Within ML-r2SCAN, Yb4Ga2InAl [R-3m, #166] is found to have a reflectivity at 650 nm of 53.9 %.

Within ML-r2SCAN, Sc2TaNbV2Pd2 [P1, #1] is found to have a reflectivity at 650 nm of 60.2 %.

Na4Ta2TiAl4 [Immm, #71] was studied in ML-r2SCAN, where its reflectivity at 650 nm equals 55.3 %.

In3P7Rh13F2 [P-3] was studied in ML-r2SCAN, where its reflectivity at 650 nm equals 50.1 %.

PdPt2Cu9 [P4/mmm] was studied in ML-r2SCAN, where its reflectivity at 650 nm equals 66.2 %.

Within ML-r2SCAN, Ba2PdPtZn6 [Fm-3m, #225] is found to have a reflectivity at 650 nm of 39.1 %.

Y3Sc8Au [R3m, #160] was studied in ML-r2SCAN, where its reflectivity at 650 nm equals 55.6 %.

Sr3Zn6CuNi3Pt7 [P1, #1] was studied in ML-r2SCAN, where its reflectivity at 650 nm equals 59.5 %.

NbZn3CoMo [R-3m] was studied in ML-r2SCAN, where its reflectivity at 650 nm equals 57.2 %.

Within ML-r2SCAN, La3Rh2Ge3 [Cmcm] is found to have a reflectivity at 650 nm of 46.9 %.

Within ML-r2SCAN, Au2Sb [C2/m] is found to have a reflectivity at 650 nm of 72.8 %.

CuCa6Al2 [C2/m, #12] was studied in ML-r2SCAN, where its reflectivity at 650 nm equals 66.2 %.